Formula  Space group  Method  Bulk elastic modulus [GPa]
Ce5Si3GeSe  #123  ML-r2SCAN+rVV10  65